Estimates, from a fitted model

# ML-estimated direct bandgap [eV]; ML-estimated Debye temperature [K]; ML-estimated E_g [eV]; ML-estimated thermal conductivity κ [W/(m K)]
iron pernitride | 1.68 760 1.28 47.2
Ga4Si3 | 1.16 370 0.88 4.51
ZrTc2SbBr8Cl | 2.01 130 1.94 0.62
Ge0.1Eu0.9Te | 1.43 190 1.65 1.33
AlPSe4 | 2.50 190 2.36 2.11
Nd2SnNiO6 | 4.22 440 3.32 3.04
Co0.5Ni0.5Ga2Te4 | 0.47 200 0.59 1.66
Tb2Ga2C3 | 1.50 420 1.00 8.9
Ba0.52Sr0.48SiO3 | 6.65 410 6.52 1.63
SrCuBO3 | 3.60 350 3.22 2.06
BaDyCuSe3 | 2.14 220 1.96 1.15
SrCuAlSe3 | 2.70 250 2.57 0.92
H2.86N3.44O0.56 | 5.38 280 4.90 1.88
CoH10C4S2 | 3.77 280 3.57 2.38
Cmcm BaErCuSe3 | 2.20 220 1.99 1.18
P4mm Pd0.3Ca0.7Ti0.995Mn0.005O3 | 2.68 530 2.16 2.68